Machine-learning estimates, not calculations

Compound; Space group; Case; Functional; Result
wurtzite AlN; P63mc; nearest-neighbor pair of an extra, interstitial Fe atom and Ca replacing an Al atom; estimated HSE06; binding energy (positive if they attract) (Fermi level at the valence band's top) 0.62 eV
rock-salt MgO; -; F substituting for O paired with interstitial Li; estimated HSE06; charge-conserving binding energy for F_O(+1) + Li_i(+1) + 2 e⁻ → F_O–Li_i(0) 0.33 eV
hafnon, HfSiO4; -; Sc substituting for Si with one In atom in place of a host Si atom as its nearest neighbour; surrogate HSE06; neutral-state association energy 0.33 eV
Si2N2O; Cmc21; S at an O site beside B in place of one Si atom; ML-estimated HSE06; binding energy (positive if they attract) (Fermi level at the conduction band's bottom) 0.12 eV
monoclinic ZrO2; -; Sc on Zr's site next to W on Zr's site; ML-estimated HSE06; binding energy of the complex formed via Sc_Zr(-1) + W_Zr(+2) → Sc_Zr–W_Zr(+1) 0.55 eV
α-Al2O3; -; C replacing an Al atom beside Be substituting for Al; ML-estimated HSE06; stabilization energy of the pair in Be_Al(-1) + C_Al(0) → Be_Al–C_Al(-1) 0.51 eV
bulk 2H-MoS2; -; gallium in place of one molybdenum atom paired with an extra, interstitial hydrogen atom; surrogate HSE06; charge-neutral pair binding energy 1.7 eV
C; Fd-3m; O on C's site next to vanadium (V, which isn't a vacancy) on C's site; ML-HSE06; pairing energy for O_C^{0} + vanadium_C^{0} → (O_C-vanadium_C)^{0} (positive = bound) 4.06 eV
4H-silicon carbide; P6₃mc; complex formed by fluorine on the silicon site and vanadium on the silicon site; ML-predicted HSE06; binding energy (positive if they attract) (F_Si(+1) + vanadium_Si(0) → F_Si–vanadium_Si(+1)) 0.72 eV
β-Ga2O3; -; substitutional C on the Ga site adjacent to the Ga vacancy; surrogate HSE06; binding energy of the +1 complex 1.19 eV
zinc-blende CdTe; -; nearest-neighbor pair of a Fe atom at an interstitial site and Li in place of one Cd atom; estimated HSE06; binding energy for all-neutral constituents 1.49 eV
quartz-type GeO2; -; Be on Ge's site next to P on Ge's site; ML-predicted HSE06; binding energy (positive if they attract) (between neutral defects) 4.25 eV
anatase TiO2; -; La occupying one Ti site next to the Si-on-Ti substitution; estimated HSE06; binding energy (Fermi level at the conduction band's bottom) 0.3 eV
zinc-blende InP; F-43m; nearest-neighbour pair of As occupying one P site and the P monovacancy; ML-predicted HSE06; binding energy (positive if they attract) (As_P(0) + v_P(-1) → As_P–v_P(-1)) 0.23 eV
zinc-blende AlAs; -; K_i defect in the first coordination shell of a vacancy left by a missing Al atom; ML-estimated HSE06; pair binding energy (v_Al(-2) + K_i(+1) → v_Al–K_i(-1)) 1.36 eV
monoclinic HfO2; -; complex of a Nb_Hf substitution and interstitial F; ML-HSE06; binding energy (positive if they attract) (Nb_Hf(0) + F_i(-1) → Nb_Hf–F_i(-1)) 0.14 eV
β-Si3N4; -; 1NN complex of Na substituting for Si with interstitial Na; surrogate HSE06; binding energy (positive if they attract) (between neutral defects) 5.69 eV
cubic BN; -; Mg at a site normally held by B immediately neighbouring Fe on the B sublattice; ML-estimated HSE06; binding energy (positive if they attract) (between neutral defects) 1.37 eV
InGaZnO4; P2/m; boron replacing a zinc atom next to a Si_Ga substitution, an ordered alloy; surrogate HSE06; fixed-charge binding energy (q = +2) -0.1 eV
A-type La2O3; -; Be on La's site next to interstitial Na; ML-estimated HSE06; pair binding energy (Be_La(+1) + Na_i(+1) → Be_La–Na_i(+2)) 0.63 eV
quartz (SiO2); P3221; Se_O-Fe_i pair; ML-predicted HSE06; reaction energy gain for Se_O(0) + Fe_i(-1) → Se_O–Fe_i(-1) 0.75 eV
wurtzite GaN; -; interstitial Be with Br substituting for N as its nearest neighbour; ML-estimated HSE06; binding energy of the complex formed via Br_N(0) + Be_i(+2) + 2 e⁻ → Br_N–Be_i(0) 0.52 eV
bulk 2H-WSe2; -; Cl_Se-Li_i pair; ML-HSE06; defect-pair binding energy for Cl_Se(0) + Li_i(+1) + e⁻ → Cl_Se–Li_i(0) 0.09 eV
wurtzite BeO; -; missing oxygen atom beside tellurium at an oxygen site; ML-HSE06; binding energy (positive if they attract) (Te_O(0) + v_O(-1) → Te_O–v_O(-1)) 2.08 eV